Approximate values from a learned model for possibly hypothetical materials (not first-principles results).

Calculations on Ga7O10 (gallium oxide) in R32 with ML-r²SCAN+rVV10 and r²SCAN yield a largest effective transverse piezoelectric coefficient of a clamped film of 0.21 C/m2.
Calculations on NiSnO3 (nickel tin oxide) in R3c with ML-r²SCAN+U and HSE06 yield a largest effective transverse piezoelectric coefficient of a clamped film of 0.4 C/m2.
Calculations on TiMnCoGe (titanium manganese cobalt germanide) in F-43m with ML-r²SCAN yield a largest effective transverse piezoelectric coefficient of a clamped film of 0.7 C/m2.
Calculations on Sr2ScAlSe5 (strontium scandium aluminum selenide) in Cmc2_1 with ML-r²SCAN+rVV10 and r²SCAN yield a largest effective transverse piezoelectric coefficient of a clamped film of 0.21 C/m2.
With ML-r²SCAN, we obtain for Li3NbTe4 (lithium niobium telluride) in Imm2 a largest effective transverse piezoelectric coefficient of a clamped film of 0.19 C/m2.
Calculations on SrCaAl2Ti2N6 in P1 with ML-r²SCAN yield a largest effective transverse piezoelectric coefficient of a clamped film of 1.2 C/m2.
With ML-r²SCAN and HSE06, we obtain for CuAlCr4Te8 in F-43m a largest effective transverse piezoelectric coefficient of a clamped film of 0.06 C/m2.
Calculations on Ga2S3 in Cc with ML-r²SCAN yield a largest effective transverse piezoelectric coefficient of a clamped film of 0.20 C/m2.
With ML-r²SCAN+U and HSE06, we obtain for BaCoMoO6 (barium cobalt molybdenum oxide) in Amm2 a largest effective transverse piezoelectric coefficient of a clamped film of 0.5 C/m2.
With ML-r²SCAN, we obtain for ZnGe2 in P43212 a largest effective transverse piezoelectric coefficient of a clamped film of 0.11 C/m2.
With ML-r²SCAN+U and HSE06, we obtain for MnGeP3O12 in I-42m a largest effective transverse piezoelectric coefficient of a clamped film of 0.4 C/m2.
With ML-r²SCAN+rVV10 and r²SCAN, we obtain for AgBe2GaTe4 (silver beryllium gallium telluride) in I-42m a largest effective transverse piezoelectric coefficient of a clamped film of 0.13 C/m2.